Estimated by a model fitted to DFT

monoclinic zirconia, complex formed by a Nb atom occupying a Zr lattice site and a W atom occupying a Zr lattice site | ML-predicted HSE06 | Eb (positive if bound) for (Nb_{Zr}–W_{Zr})^2+ formed from Nb_{Zr}^+ + W_{Zr}^+ -0.06 eV